Predictions of a model fitted to DFT for materials that may not exist (not calculations)

With ML-r²SCAN+rVV10 with HSE06 band edges, we obtain for Pm-3m NdHg(100) on I41/amd HfSiO4(101) (remark: this method failed a lab check; 4f levels left out) a Schottky barrier height for electrons of 1.90 eV.
Calculations on a film of cubic LaTe(100) on tetragonal CuGaSe2(110) with ML-r²SCAN+rVV10 with HSE06 band edges (remark: this method failed a lab check) yield a Schottky barrier height for electrons of 0.34 eV.
With ML-r²SCAN+rVV10 with HSE06 band edges, we obtain for a film of hexagonal WN(10-12) on orthorhombic Ca2Si(100) (remark: this method failed a lab check) a Schottky barrier height for electrons of 0.29 eV.
Calculations on Im-3m W(110) on R-3m Sb2Te2Se(0001) with ML-r²SCAN+rVV10 with HSE06 band edges (remark: this method failed a lab check) yield a Schottky barrier height for electrons of -0.21 eV.
With ML-r²SCAN+rVV10 with HSE06 band edges, we obtain for a film of cubic TbAs(100) on hexagonal WSe2(0001) (remark: this method failed a lab check; 4f levels left out) a Schottky barrier height for electrons of 0.41 eV.
With ML-r²SCAN+rVV10 with HSE06 band edges, we obtain for a film of hexagonal CoSn(10-10) on rhombohedral Bi2Te3(0001) (remark: this method failed a lab check) a Schottky barrier height for electrons of -0.56 eV.
With ML-r²SCAN+rVV10 with HSE06 band edges, we obtain for Fm-3m YP(100) on Fm-3m CaF2(110), fit 4 (remark: this method failed a lab check) a Schottky barrier height for electrons of 2.66 eV.
Calculations on a film of cubic LaSe(100) on rhombohedral KLaO2(0001), coincidence cell 2 with ML-r²SCAN+rVV10 with HSE06 band edges (remark: this method failed a lab check) yield a Schottky barrier height for electrons of 4.06 eV.